Machine-learning estimates, not calculations

3C-SiC [F-43m], Ga on Si's site next to interstitial Cl | ML-estimated DFT-HSE06 | binding energy (positive if they attract) (Ga_Si(-1) + Cl_i(+1) → Ga_Si–Cl_i(0)): 0.86 eV
hexagonal gallium(III) nitride, substitutional C on the Ga site adjacent to substitutional Zr on the Ga site | estimated DFT-HSE06 | binding energy (positive if they attract) (C_Ga(+1) + Zr_Ga(+1) → C_Ga–Zr_Ga(+2)): 0.04 eV